Estimates, from a fitted model

# ML-estimated energy gap [eV]
TeSeO5 = 3.55
CsZnGaTe₃ = 1.79
K₂Hg₃(SnO₄)₂ = 2.70
MnGa1.92Al0.08Se4 = 2.59
CsFeI₃ (I4/mmm) = 2.39
Cu3Bi6O10I = 1.84
Fe₃PO₆ = 2.14
LiEuTaSe4 = 1.51
Eu₃AgSnS₇ = 1.50
In4SnS7 = 1.95
Pb₂Ti₃.₂Hf₀.₈O₉F₂ = 3.23
Na2I6Pt = 1.30
BaZnCd2Te4 = 1.72
CsGd0.6Pr0.4ZnTe3 = 1.91
CaY₀.₃F₂ = 3.58
Be₀.₁₆₄₉Hg₀.₀₀₅₁ZrSe₂ = 0.91
AgGa₂K₀.₀₁Li₀.₉₉Se₄ = 2.23
KNaH2WO5 = 4.62
KTiP₀.₁As₀.₉O₅ = 3.22
Mg0.71Zn0.29O = 5.56
La0.9Eu0.1H3 = 1.83
Ca2Lu3Br3O5 = 5.76
Eu₅H₆Ge₄S₁₆ = 2.51
Sc₀.₉₁Eu₀.₀₉PO₄ = 6.68